Surrogate-model predictions

Compound & Space group & System & Functional & Remark & Result \\
\hline
monoclinic HfO$_2$ & - & ($\mathrm{Lu_{Hf}}$–$\mathrm{C_{i}}$) defect complex & ML-estimated HSE & - & binding energy (positive if they attract) (between neutral defects) 3.17 eV \\
cubic diamond (C) & - & ($\mathrm{Cr_{C}}$–$\mathrm{H_{i}}$) defect complex & ML-HSE & - & binding energy (positive if they attract) (Cr_C(0) + H_i(0) → Cr_C–H_i(0)) 1.46 eV \\
4H-SiC & P63mc & vacancy of C next to interstitial Co & ML-HSE & shallow levels aren't counted & transition level below conduction band (0/-1) 0.66 eV \\
diamond cubic Si & Fd-3m & ($\mathrm{As_{Si}}$–$\mathrm{Cu_{i}}$) defect complex & ML-predicted HSE & shallow levels aren't counted & transition level above valence band (+2/+1) 0.57 eV \\